cubic NbVMnAl (F4̄3m); ML-r²SCAN, quasi-harmonic to first order; mean linear thermal expansion coefficient at 300 K from r2SCAN: 8 ppm/K
monoclinic Pd₂Sn (P2₁/m); ML-r²SCAN, quasi-harmonic to first order; mean linear thermal expansion coefficient at 300 K from r2SCAN: 15 ppm/K
monoclinic La₇V₄ (C2/m); ML-r²SCAN, quasi-harmonic to first order; mean linear thermal expansion coefficient at 300 K from r2SCAN: 12 ppm/K
orthorhombic Hf₅Ge₃N₂ (Cmcm); ML-r²SCAN, quasi-harmonic to first order; mean linear thermal expansion coefficient at 300 K from r2SCAN: 9 ppm/K
BeCdSi2As3P (C2); ML-r2SCAN; average linear thermal expansion coefficient at 300 K: 6 ppm/K
orthorhombic FeNiAl (Fddd); ML-r²SCAN, quasi-harmonic to first order; mean linear thermal expansion coefficient at 300 K from r2SCAN: 12 ppm/K
rhombohedral Ho₂CuB₄O₁₀ (R3̄m); ML-r2SCAN; average linear thermal expansion coefficient at 300 K: 5 ppm/K
La12Mn7CrNi3Mo (Pmc21); ML-r²SCAN, quasi-harmonic to first order; mean linear thermal expansion coefficient at 300 K from r2SCAN: 12 ppm/K
orthorhombic Nb₂FeNiSn₂ (Cmmm); ML-r²SCAN, quasi-harmonic to first order; mean linear thermal expansion coefficient at 300 K from r2SCAN: 8 ppm/K
Sc5SiS5 (C2/m); ML-r²SCAN, quasi-harmonic to first order; mean linear thermal expansion coefficient at 300 K from r2SCAN: 11 ppm/K
Hf2B2In (R-3m); ML-r²SCAN, quasi-harmonic to first order; mean linear thermal expansion coefficient at 300 K from r2SCAN: 8 ppm/K
trigonal Li₃Pd₂Ag₄ (P3̄m1); ML-r²SCAN, quasi-harmonic to first order; mean linear thermal expansion coefficient at 300 K from r2SCAN: 22 ppm/K